RbGaCr2O8 (rubidium gallium chromium oxide) (C2/m), Y replacing Rb
functional: ML-HSE06
remark: further charges may be stable
ε(0/+) − E_v: 3.0 eV

ordered InAs0.5P0.5 (R3m), Zn replacing P
functional: ML-HSE06
remark: further charges may be stable
ε(0/+) − E_v: 0.4 eV

Cd2GeSiAs4 (I-4), Ge vacancy
functional: ML-HSE06
remark: further charges may be stable
ε(0/+) − E_v: 0.4 eV

Na3VSe4 (sodium vanadium selenide) (P21/c), W replacing vanadium
functional: ML-DD-RSH-CAM
remark: further charges may be stable
ε(0/+) − E_v: 1.6 eV

barium zinc oxide (BaZnO2) (P3121), missing O atom
functional: ML-r²SCAN with HSE06 band edges
remark: further charges may be stable
ε(0/+) − E_v: 2.4 eV

lanthanum oxytelluride (La2O2Te) (I4/mmm), Ce replacing La
functional: ML-HSE06
remark: further charges may be stable
ε(0/+) − E_v: 0.8 eV

trihafnium tetranitride (Hf3N4) (I-43d), Sn replacing Hf
functional: ML-r²SCAN with HSE06 band edges
remark: further charges may be stable
ε(0/+) − E_v: 0.0 eV

β-NaFeO2-type magnesium tin nitride, Co replacing Sn
functional: ML-HSE06
remark: further charges may be stable
ε(0/+) − E_v: 0.5 eV